- Mn2VZnGa2 intermetallic in P4/mmm: ML-DFT (r2SCAN) interband ε2 (5 eV) 10
- YPd3Ga2 intermetallic in P6/mmm: ML-DFT (r2SCAN) interband ε2 (5 eV) 6.5
- Ca3Nb4O12 in Im-3: ML-DFT (r2SCAN) interband ε2 (5 eV) 3.2
- Ru8IrAg2 intermetallic in C2/m: ML-DFT (r2SCAN) interband ε2 (5 eV) 6.1
- Sc2Pd5B4 in Fmmm: ML-DFT (r2SCAN) interband ε2 (5 eV) 7.5
- ScMg2Sn3 intermetallic in P4/mmm: ML-DFT (r2SCAN) interband ε2 (5 eV) 5.2
- Hf4PtSi (hafnium platinum silicide) in P4/mcc: ML-DFT (r2SCAN) interband ε2 (5 eV) 9
- MgAu4Al2 intermetallic in Pm-3n: ML-DFT (r2SCAN) interband ε2 (5 eV) 3.6
- CaPd4In2Ga in R-3m: ML-DFT (r2SCAN) interband ε2 (5 eV) 5.7
- TiMo11Ir3 intermetallic in C2: ML-DFT (r2SCAN) interband ε2 (5 eV) 15
- AuCa3N12 in P4/mmm: ML-DFT (r2SCAN) interband ε2 (5 eV) 1.9
- TiMoSb4 (titanium molybdenum antimonide) in Cm: ML-DFT (r2SCAN) interband ε2 (5 eV) 13
- AlB8Mn2Rh in Imm2: ML-DFT (r2SCAN) interband ε2 (5 eV) 11
- Ti2Ni9Au intermetallic in P4/mmm: ML-DFT (r2SCAN) interband ε2 (5 eV) 6.5
- Fe3GaIr3Ni3Si6 in Pnma: ML-DFT (r2SCAN) interband ε2 (5 eV) 11
- AsCaPPd2 in P4/nmm: ML-DFT (r2SCAN) interband ε2 (5 eV) 6.9
- La2PtAl5 in Cmcm: ML-DFT (r2SCAN) interband ε2 (5 eV) 8.0
- Co6Pd5In intermetallic in Cmmm: ML-DFT (r2SCAN) interband ε2 (5 eV) 5.7
- Sc2Ir5NbB2 (scandium iridium niobium boride) in P4/mbm: ML-DFT (r2SCAN) interband ε2 (5 eV) 14
- BaScIn2 in P4/mmm: ML-DFT (r2SCAN) interband ε2 (5 eV) 5.7
- Ge2Pd4Sc3Sn2 in Immm: ML-DFT (r2SCAN) interband ε2 (5 eV) 8.2
- Sr3Ca2Al9 intermetallic in R-3m: ML-DFT (r2SCAN) interband ε2 (5 eV) 4.2
- Hf4AlO3 (hafnium aluminum oxide) in P63/mmc: ML-DFT (r2SCAN) interband ε2 (5 eV) 4.4
- Cr2MnOs intermetallic in Pmmm: ML-DFT (r2SCAN) interband ε2 (5 eV) 12